calcium tin arsenide CaSnAs (P4/nmm), (101) slab
functional: ML-r²SCAN
surface energy σ: 0.53 J m⁻²